We used a machine-learned model to estimate what the named method would give for every value below; these are not calculations or measurements. Some random noise has been added.

Entry for Al occupying one Ge site in the first coordination shell of W on the Si sublattice in SiGe (F-43m): surrogate HSE06 pair binding energy (energy of the isolated neutral defects minus that of the neutral pair) = -0.2 eV.
For reference, the surrogate HSE06 pair dissociation energy (energy needed to split the neutral pair into isolated neutral defects) for an interstitial Ru atom with a single Cu atom replacing Ca as its nearest neighbour in fluorite CaF2 is 7.47 eV.
The surrogate HSE06 functional places the binding energy of the added interstitial for Si (Fd-3m) containing the W interstitial attached to a cluster of four C substituted next to a vacancy (remark: all defects neutral) at 2.5 eV.
For one Ca atom in place of a host B atom and Zr at a site normally held by B on neighbouring sites in cubic BN, we find the surrogate HSE06 binding energy (drop in energy from two distant neutral defects to one neutral pair) to be 3.9 eV.
The surrogate r2SCAN+rVV10 prediction for the work of separation of an interface holding 11.9 atoms/nm² of O between Pd(001) and X2 oxyorthosilicate-type Y2SiO5(-111) (remark: this method failed a lab check: a work of adhesion's change between two substrates) is 0.7 J/m2.
This section concerns the defect in germanium made by adding the Cr interstitial to a vacant site bordered by three Se in substitutional positions (remark: all defects neutral), whose interstitial-to-cluster binding energy in surrogate HSE06 is about 1.89 eV.
The surrogate HSE06 functional places the defect-pair binding energy for a single vanadium atom replacing C in the first coordination shell of a single O atom replacing C in diamond (remark: all defects neutral) at 4.3 eV.
Entry for the Sb(0001)/cubic perovskite-type KMgF3(110) interface with Ti at a dose of 4.5e14 cm^-2 (remark: not checked against measurements): surrogate r2SCAN relaxed work of separation (cost per unit area of detaching the film, with the impurity on the more favourable face) = 0.37 J/m2.
For As substituting for Ge adjacent to one Nb atom in an interstitial position in SiGe, ordered as zinc blende (the real alloy is random), the pair stabilization energy (energy saved by combining two neutral defects into a neutral complex) expected from surrogate HSE06 is 0.54 eV.
Evaluating the interfacial dopant segregation energy for the Tl/SiGe(110) interface with Ag at an interstitial site (remark: an idealized interface) with surrogate r2SCAN gives about -2.29 eV.
For one Co atom in an interstitial position at the junction of Yb and Si(001) (remark: an idealized interface), we find the surrogate r2SCAN energy of segregation (dopant at the optimal interface site minus dopant in the semiconductor) to be -1.2 eV.
Checked the surrogate HSE06 neutral-state binding energy for the first-neighbour pair formed by a single N vacancy and vanadium substituting for B in bulk hexagonal BN and got 4.28 eV.
For P on the O sublattice next to a single Ca atom replacing Ga in β-Ga2O3, the binding energy (separated minus paired, all defects neutral) expected from surrogate HSE06 is 0.7 eV.
